These calculated values have been blurred a little, so none is exact.

Next is a substitutional Fe impurity (Al or Ga site) at the Al₀.₂₅Ga₀.₇₅N/GaN(0001) interface (2.85×10¹⁴ cm⁻²), where approximate HSE06 hybrid DFT puts the ΔE_seg (GaN bulk → interface) at about 0.04 eV.
Method: approximate PBE0; property: trap level Et − Ev (-/3-); structure: a carbon–hafnium defect pair (CO–HfAl) in corundum (aluminium oxide) (remark: C_O–Hf_Al(-3) has rearranged away from the named sites; the host may rearrange around C_O–Hf_Al(-3)); value: about 8.7 eV.
With exchange and correlation described by approximate r2SCAN meta-GGA, the diffusional activation energy for the zirconium–vacancy pair moving on the platinum sublattice in platinum (No. 225, fcc) is 2.53 eV.
For a system consisting of a beryllium–fluorine defect pair (Be_Ga–Fᵢ) in wurtzite gallium mononitride (remark: Be_Ga–F_i can rearrange into a lower defect; F_i can rearrange into a lower defect), the approximate HSE06 hybrid DFT binding energy of the complex (positive = bound) for neutral pair from neutral constituents is 2.54 eV.
Within approximate r2SCAN+rVV10 with HSE06 band edges, the valence band offset Ev(bottom layer) − Ev(top layer) for the 2D heterostructure WSi₂N₄/hafnium nitride chloride (remark: this method failed a lab check: barrier for holes) comes to -1.12 eV.
For hafnium-site tungsten (WHf) in ordered Hf₀.₅Zr₀.₅O₂ (No. 7, compositionally ordered alloy) (remark: some electrons of W_Hf(-4) may be the host's own; some electrons of W_Hf(-6) may be the host's own; W_Hf(-6) may not be converged; the host may rearrange around W_Hf(-6)), the trap level Et − Ev (4-/6-) at the approximate PBE0 level of theory is 5.50 eV.
[approximate HSE06+SOC] The conduction band offset Ec(second layer) − Ec(first layer) for an In₀.₅Al₀.₅As₀.₀₆₂₅P₀.₉₃₇₅/gallium arsenide heterostructure, (110) orientation, at the in-plane lattice constant of GaAs is -0.1 eV.
Within the approximate HSE06 hybrid DFT approximation, the trap level Et − Ev (2+/0) for an oxygen–oxygen defect pair (Oᵢ–Oᵢ) in 4H-carborundum (remark: O_i–O_i(+2) can rearrange into a lower defect) takes the value 0.17 eV.
Based on approximate HSE06+SOC, the valence band offset Ev(first layer) − Ev(second layer) for a Zn₀.₇₅Cd₀.₂₅O/Zn₀.₉₃₇₅Cd₀.₀₆₂₅O heterostructure, (0001) orientation, at the in-plane lattice constant of In₀.₃₁₂₅Ga₀.₆₈₇₅N (remark: this method failed a lab check: barrier for holes) is estimated at about 0.1 eV.
According to approximate r2SCAN (VASP, relaxed, force limit: 0.01), the segregation energy with respect to a bulk site for substitutional Ga on Si site 3 (2 Ti and 4 Si neighbors) in layer 1 of the a-Ti₀.₃₃Si₀.₆₇/Si interface (sample 2) equals -1.2 eV.
With the approximate HSE06+SOC functional, the valence band offset Ev(first layer) − Ev(second layer) for an In₀.₅Ga₀.₅As₀.₂₅P₀.₇₅/germanium heterostructure, (110) orientation, at the in-plane lattice constant of GaAs works out to -0.81 eV.
Checked the approximate HSE06 hybrid DFT binding energy of the complex (positive = bound) for (Ga_Si-Se_Si)× from Ga_Si′ + Se_Si• for a gallium–selenium defect pair (GaSi–SeSi) in diamond cubic elemental silicon and got 0.35 eV.
Modelling a magnesium–vacancy defect pair (MgIn–VIn) in cubic indium monophosphide (No. 216) (remark: Mg_In–v_In(0) can rearrange into a lower defect; the host may rearrange around Mg_In–v_In(0); Mg_In–v_In can rearrange into a lower defect; v_In(0) can rearrange into a lower defect; the host may rearrange around v_In(0); v_In can rearrange into a lower defect) with approximate HSE06 hybrid DFT, one finds that the binding energy of the complex (positive = bound) for neutral pair from neutral constituents is about 2.2 eV.
Using approximate HSE06 hybrid DFT, we find that the dopant energy on the In sublattice deep inside In₀.₂₅Ga₀.₇₅As, relative to the primary interface site for a substitutional B impurity (Ga or In site) at the In₀.₂₅Ga₀.₇₅As/GaAs(001) interface (1.56×10¹⁴ cm⁻²) is 0.0 eV.
